{"formula": "MgPtF6", "sg": "R-3", "case": "point defect V(F)", "xc": "ML-HSE06", "remark": "further charges may be stable", "(-/0) defect level below the bottom of the conduction band [eV]": 0.90}
{"formula": "LaZn5(10-10) (P6/mmm)/ZrSe2(0001) (P-3m1) Schottky contact", "xc": "ML-r2SCAN+rVV10 with HSE06 band edges", "remark": "this method failed a lab check", "p-SBH [eV]": 0.70}